Surrogate-model predictions

ML-estimated r2SCAN+rVV10 predicts that Fm-3m Ag(110) on P-3m1 SrZn2As2(10-11) (remark: this method failed a lab check: work of separation) has a work of interfacial separation of 1.2 J m-2.